formula & theory & remark & electron barrier height [eV] \\
\hline
amorphous Mg0.8In0.2O1.1 on GaN & ML-r2SCAN with hybrid band edges & a learned potential made the glass; this method failed a lab check & -0.30 \\
a-Ge$_{0.9}$Zn$_{0.1}$O$_{1.9}$ on top of 4H-SiC & ML-r2SCAN with hybrid band edges & a learned potential made the glass; this method failed a lab check & -0.12 \\
a-Y$_{0.6}$Lu$_{0.4}$O$_{1.5}$ on top of Ge$_7$Sn & ML-r2SCAN with hybrid band edges & a learned potential made the glass; this method failed a lab check & 3.03 \\
a-Al$_2$Mg$_2$O$_5$ on top of monolayer MoSe$_2$ & ML-r2SCAN with hybrid band edges & a learned potential made the glass; this method failed a lab check & 2.39 \\
a-AlLuO$_3$ on top of 3C-SiC & ML-r2SCAN with hybrid band edges & a learned potential made the glass; this method failed a lab check & 2.85 \\
a-Zr$_{0.8}$Dy$_{0.2}$O$_{1.9}$ on top of GaN & ML-r2SCAN with hybrid band edges & a learned potential made the glass; this method failed a lab check; 4f levels left out & 1.37 \\
a-Y$_{0.6}$Dy$_{0.4}$O$_{1.09}$N$_{0.27}$ on top of GaN & ML-r2SCAN with hybrid band edges & a learned potential made the glass; this method failed a lab check; 4f levels left out & 1.02 \\
a-MgSiO$_3$ on top of SiGe$_3$ & ML-r2SCAN with hybrid band edges & a learned potential made the glass; this method failed a lab check & 3.13 \\
amorphous Hf0.9Sn0.1O1.9 on GaN & ML-r2SCAN with hybrid band edges & a learned potential made the glass; this method failed a lab check & 1.28 \\
a-La$_{0.9}$Hf$_{0.1}$O$_{0.94}$N$_{0.4}$ on top of monolayer WSe$_2$ & ML-r2SCAN with hybrid band edges & a learned potential made the glass; this method failed a lab check & 2.15 \\
amorphous Si0.7Be0.3O1.7 on monolayer MoTe2 & ML-r2SCAN with hybrid band edges & a learned potential made the glass; this method failed a lab check & 2.46 \\
a-Ba$_{0.5}$Zr$_{0.5}$O$_{1.29}$N$_{0.14}$ on top of InAs & ML-r2SCAN with hybrid band edges & a learned potential made the glass; this method failed a lab check & 2.96 \\
a-Hf$_2$Sc$_2$O$_7$ on top of GaAs & ML-r2SCAN with hybrid band edges & a learned potential made the glass; this method failed a lab check & 2.07 \\
a-LaO$_{0.91}$N$_{0.39}$ on top of 4H-SiC & ML-r2SCAN with hybrid band edges & a learned potential made the glass; this method failed a lab check & -0.50 \\
a-La$_{0.9}$Ta$_{0.1}$O$_{1.16}$N$_{0.29}$ on top of GaP & ML-r2SCAN with hybrid band edges & a learned potential made the glass; this method failed a lab check & 0.88 \\
a-LaNO$_4$ on top of GaN & ML-r2SCAN with hybrid band edges & a learned potential made the glass; this method failed a lab check & 1.82 \\
a-Ti$_{0.7}$Pr$_{0.3}$O$_{1.85}$ on top of 4H-SiC & ML-r2SCAN with hybrid band edges & a learned potential made the glass; this method failed a lab check; 4f levels left out & -0.28 \\
amorphous Sc0.9Zr0.1O0.94N0.4 on GaN & ML-r2SCAN with hybrid band edges & a learned potential made the glass; this method failed a lab check & 1.02 \\
a-Ta$_{0.9}$Cu$_{0.1}$O$_{2.35}$ on top of monolayer MoS$_2$ & ML-r2SCAN with hybrid band edges & a learned potential made the glass; this method failed a lab check & 1.10 \\
a-Ba$_{0.7}$Sc$_{0.3}$O$_{1.15}$ on top of monolayer MoS$_2$ & ML-r2SCAN with hybrid band edges & a learned potential made the glass; this method failed a lab check & 3.24 \\
a-PrSmO$_3$ on top of GaN & ML-r2SCAN with hybrid band edges & a learned potential made the glass; this method failed a lab check; 4f levels left out & 1.34 \\
a-In$_{0.9}$Mg$_{0.1}$O$_{1.45}$ on top of 4H-SiC & ML-r2SCAN with hybrid band edges & a learned potential made the glass; this method failed a lab check & -1.85 \\
a-Be$_{0.7}$Al$_{0.3}$O$_{1.15}$ on top of InGaAs$_2$ & ML-r2SCAN with hybrid band edges & a learned potential made the glass; this method failed a lab check & 3.77 \\
amorphous Hf0.7Ga0.3O1.59N0.18 on 4H-SiC & ML-r2SCAN with hybrid band edges & a learned potential made the glass; this method failed a lab check & 0.51 \\
a-B$_{0.7}$Al$_{0.3}$O$_{1.5}$ on top of GaN & ML-r2SCAN with hybrid band edges & a learned potential made the glass; this method failed a lab check & 4.30 \\
a-Si$_{0.7}$Al$_{0.3}$O$_{0.74}$N$_{0.74}$ on top of Ge & ML-r2SCAN with hybrid band edges & a learned potential made the glass; this method failed a lab check & 3.21 \\
a-Al$_{0.6}$Si$_{0.4}$O$_{1.7}$ on top of 3C-SiC & ML-r2SCAN with hybrid band edges & a learned potential made the glass; this method failed a lab check & 2.90 \\
amorphous Si0.6Ba0.4O1.6 on 4H-SiC & ML-r2SCAN with hybrid band edges & a learned potential made the glass; this method failed a lab check & 1.75 \\
amorphous B0.8Sr0.2O1.4 on 4H-SiC & ML-r2SCAN with hybrid band edges & a learned potential made the glass; this method failed a lab check & 2.17 \\
a-Sc$_{0.6}$Ga$_{0.4}$S$_{1.5}$ on top of GaN & ML-r2SCAN with hybrid band edges & a learned potential made the glass; this method failed a lab check & 1.22 \\
a-Lu$_2$Zr$_2$O$_7$ on top of GaN & ML-r2SCAN with hybrid band edges & a learned potential made the glass; this method failed a lab check & 1.51 \\
a-Zr$_{0.9}$La$_{0.1}$O$_{1.95}$ on top of 4H-SiC & ML-r2SCAN with hybrid band edges & a learned potential made the glass; this method failed a lab check & 0.30 \\